# Approximate values from a learned model for known or invented materials (not simulated directly)

## Ta4Ru5Zn [P4/mmm]
ML-DFT (r2SCAN) results
elastic constant C66: 103.6 GPa

## YNi5Ga7 [Imm2]
ML-DFT (r2SCAN) results
elastic constant C66: 70.5 GPa

## SrSF [C2/m]
ML-DFT (r2SCAN) results
elastic constant C66: 29.8 GPa

## Eu3Al2P4 [C2/c]
ML-DFT (r2SCAN) results
elastic constant C66: 36.2 GPa

## WRhMg [Cmcm]
ML-DFT (r2SCAN) results
elastic constant C66: 78.6 GPa

## Ta2Co3Ru3 [Pmmm]
ML-DFT (r2SCAN) results
elastic constant C66: 160.0 GPa

## Hf4Mg3Zr6Zn18In [P4/mmm]
ML-DFT (r2SCAN) results
elastic constant C66: 62.3 GPa

## Y5AuRh4 [P4/mmm]
ML-DFT (r2SCAN) results
elastic constant C66: 35.4 GPa

## Ru2TiAl [P4/mmm]
ML-DFT (r2SCAN) results
elastic constant C66: 111.4 GPa

## Rh2SnP [Pmmn]
ML-DFT (r2SCAN) results
elastic constant C66: 85.0 GPa

## Se2SI6 [Pnma]
ML-r²SCAN+rVV10 results
elastic constant C66: 6.2 GPa

## CaFePt2O6 [C2/c]
ML-r²SCAN+U results
elastic constant C66: 57.2 GPa

## Sr3MgMo2Rh10 [I422]
ML-DFT (r2SCAN) results
elastic constant C66: 55.4 GPa

## Mn2O2Ca [I4/mmm]
ML-DFT (r2SCAN) results
elastic constant C66: 68.0 GPa

## Ca3IrTe2 [I4/mmm]
ML-r²SCAN+rVV10 results
elastic constant C66: 44.2 GPa

## V3Fe6Sb4W2F26 [C2/m]
ML-r²SCAN+rVV10 results
elastic constant C66: 16.1 GPa

## NaCr5Se8 [C2/m]
ML-DFT (r2SCAN) results
elastic constant C66: 30.6 GPa

## ScMo [P-1]
ML-DFT (r2SCAN) results
elastic constant C66: 48.9 GPa

## CeH2CAs2O6 [C2/m]
ML-r²SCAN+U results
elastic constant C66: 18.4 GPa

## Mn2SiSe4 olivine
ML-DFT (r2SCAN) results
elastic constant C66: 25.6 GPa

## Ag3NbTe2Se2 [Cmm2]
ML-r²SCAN+rVV10 results
elastic constant C66: 12.2 GPa

## C10H13N3O6 [P1]
ML-r²SCAN+rVV10 results
elastic constant C66: 9.1 GPa

## SrCoPtP2 [I-4m2]
ML-DFT (r2SCAN) results
elastic constant C66: 55.5 GPa

## C16H30W4O2S2 [P-1]
ML-r²SCAN+rVV10 results
elastic constant C66: 9.9 GPa